# Neural-network predictions for known or invented materials

compound	space group	functional	result
CsRb2ScGaF9	R-3m	ML-DFT-r2SCAN	energy difference between the first and second conduction bands 0.25 eV
Y3Ge6N11	P4bm	ML-DFT-r2SCAN	specific heat cv at 298 K 0.414 J/g·K